Neural-network predictions for materials that may not exist:

Crystal	Space group	System	Theory	Remark	Result
La3Er6Sn2P3Cl7	F-43m	-	ML-r2SCAN meta-GGA	-	formation energy from the elements -1.93 eV atom⁻¹
cubic LiBa2ReH6	No. 225	-	ML-r2SCAN meta-GGA	-	bulk modulus 49.9 GPa
Ti2Mg	I4/mmm	(105) surface	ML-DFT-LDA	-	surface energy γ 1.76 J m⁻²
Ga0.6Si0.4O1.24La0.31/4H-SiC interface	-	-	ML-r2SCAN with hybrid band edges	a learned potential made the glass; this method failed a lab check	CBO (Ga0.6Si0.4O1.24La0.31 relative to 4H-SiC) 0.48 eV